Neural-network predictions for known or invented materials

ML-HSE06 hybrid DFT run on Mg3Cd2Sb10S20 in I212121 finished: estimated energy band gap = 1.89 eV
ML-DD-r2SCANH with spin-orbit coupling run on Ca2Sn3O8 in C2/m, no. 12 finished: estimated energy band gap = 5.71 eV
ML-HSE06 hybrid DFT run on C4O2SCl4 in C2/c finished: estimated energy band gap = 3.49 eV
ML-HSE06 hybrid DFT run on LiAl3As2S2 in P-4m2, no. 115 finished: estimated energy band gap = 2.49 eV
ML-HSE06 hybrid DFT run on SnNd2S4 in I-42d, no. 122 (remark: 4f levels left out) finished: estimated energy band gap = 2.10 eV
ML-HSE06 hybrid DFT run on CaNb3Ge2 in C2/m, no. 12 finished: estimated energy band gap = 0.00 eV
ML-G0W0 with spin-orbit coupling run on Hg2B4SnSiAs8 in C2, no. 5 finished: estimated energy band gap = 0.93 eV
ML-HSE06 hybrid DFT run on BaSiAs2 in Pmc21 finished: estimated energy band gap = 0.27 eV